Estimated by a model fitted to DFT

1. Li(110) on TiSi-ended Ti5Si3(0001) (Mn5Si3 structure): estimated r2SCAN+rVV10 (remark: this method has passed no lab check, and failed one on pairs that react) interfacial work of separation 1.79 J/m^2
2. tetragonal LuPO₄(100) grown on TiO₂(100) (P4₂/mnm): estimated r2SCAN+rVV10 interfacial work of separation 0.46 J/m^2
3. orthorhombic Cu₂SnTe₃(121) grown on C15 NdPt₂(111): estimated r2SCAN+rVV10 interfacial work of separation 2.35 J/m^2
4. rhombohedral Pt₂Te₃(0001) grown on antiperovskite Ti₃InN(100): estimated r2SCAN+rVV10 interfacial work of separation 1.67 J/m^2
5. CsCl-type SmRh(100) grown on monoclinic MgV₂O₆(10-1): estimated r2SCAN+rVV10 (remark: this method failed a lab check: work of separation) interfacial work of separation 2.67 J/m^2
6. MoN(0001)/Ru(0001) interface: estimated r2SCAN+rVV10 (remark: this method has passed no lab check, and failed one on pairs that react) interfacial work of separation 3.97 J/m^2
7. hexagonal Sc₅Si₃(10-10) grown on fcc Al(111): estimated r2SCAN+rVV10 interfacial work of separation 2.49 J/m^2
8. hexagonal LaGa₂(10-12) grown on tetragonal Ti₄O₅(100): estimated r2SCAN+rVV10 interfacial work of separation 1.66 J/m^2
9. trigonal NiTe₂(0001) grown on cubic ZnSe(111)B: estimated r2SCAN+rVV10 (remark: this method failed a lab check: work of separation) interfacial work of separation 0.49 J/m^2
10. cubic Ba₃SnO(111) grown on C40 NbGe₂(0001): estimated r2SCAN+rVV10 interfacial work of separation 1.77 J/m^2
11. P4/mmm FeNi(100) on R-3m CuCrO2(1-102): estimated r2SCAN+rVV10 (remark: this method failed a lab check: work of separation) interfacial work of separation 1.58 J/m^2
12. Im-3m Li(110) on P6/mmm TiB2(10-12): estimated r2SCAN+rVV10 interfacial work of separation 2.79 J/m^2
13. tetragonal CdSnAs₂(110) grown on monoclinic NdSe₂(100): estimated r2SCAN+rVV10 interfacial work of separation 0.55 J/m^2
14. cubic Ca(111) grown on cementite-type Cr₃C(011): estimated r2SCAN+rVV10 interfacial work of separation 2.35 J/m^2
15. hexagonal Pt₂Si₃(0001) grown on cubic V₃Sb(100): estimated r2SCAN+rVV10 interfacial work of separation 3.29 J/m^2
16. L12 NbRh₃(100) grown on rhombohedral RbLuS₂(10-11): estimated r2SCAN+rVV10 (remark: this method failed a lab check: work of separation) interfacial work of separation 1.25 J/m^2
17. tetragonal Hf₃Si₂(111) grown on hexagonal Ni₃N(0001): estimated r2SCAN+rVV10 interfacial work of separation 4.56 J/m^2
18. tetragonal V₈N(100) grown on monoclinic Ni₃Sn₄(001): estimated r2SCAN+rVV10 interfacial work of separation 3.9 J/m^2
19. cubic NaCl(100) grown on cubic Ba₂MgWO₆(110): estimated r2SCAN+rVV10 interfacial work of separation 0.51 J/m^2
20. cubic TaN(100) grown on orthorhombic Cu₃Ge(001): estimated r2SCAN+rVV10 interfacial work of separation 2.12 J/m^2
21. Fm-3m La(110) on Pbca HfO2(010): estimated r2SCAN+rVV10 (remark: this method failed a lab check: work of separation) interfacial work of separation 1.65 J/m^2
22. cubic PdCu₃(110) grown on C15 PrMg₂(110): estimated r2SCAN+rVV10 interfacial work of separation 3.14 J/m^2
23. P4/nmm BiOBr(001) on Cmcm Sr3Sn2O7(100): estimated r2SCAN+rVV10 interfacial work of separation 0.42 J/m^2
24. half-Heusler LiZnP(110) grown on sillenite Bi₁₂SiO₂₀(110): estimated r2SCAN+rVV10 interfacial work of separation 0.83 J/m^2
25. fcc Ag(100) grown on fcc Au(111): estimated r2SCAN+rVV10 interfacial work of separation 2.27 J/m^2
26. tetragonal Ta₂Ni(110) grown on rhombohedral PdCoO₂(01-15): estimated r2SCAN+rVV10 interfacial work of separation 4.69 J/m^2
27. Im-3m Mo(111) on Pmmn RuB2(100): estimated r2SCAN+rVV10 interfacial work of separation 4.56 J/m^2
28. hcp Os(0001) grown on rhombohedral RbLaO₂(0001): estimated r2SCAN+rVV10 (remark: this method failed a lab check: work of separation) interfacial work of separation 0.57 J/m^2
29. rhombohedral HgIn(10-14) grown on rhombohedral BaNiF₆(11-20): estimated r2SCAN+rVV10 (remark: this method failed a lab check: work of separation) interfacial work of separation 1.79 J/m^2
30. P42/mnm IrO2(101) on Pm-3m HoTl(110): estimated r2SCAN+rVV10 interfacial work of separation 3.89 J/m^2
31. Ce(001) on Ti-ended Ti2SC(0001) (211 MAX structure): estimated r2SCAN+rVV10 (remark: this method has passed no lab check, and failed one on pairs that react) interfacial work of separation 2.81 J/m^2
32. 1T'-MoTe₂(001) grown on orthorhombic ZrTe₅(010): estimated r2SCAN+rVV10 interfacial work of separation 0.21 J/m^2